Output of a DFT surrogate (not simulated directly)

[ML-r2SCAN+rVV10] CuAu(101) on NiSi2(111) (fluorite structure) (remark: this method failed a lab check): work of separation = 2.40 J/m²
[ML-r2SCAN+rVV10] Au(001) on Mg2SiO4(100) (remark: this method failed a lab check): work of separation = 0.85 J/m²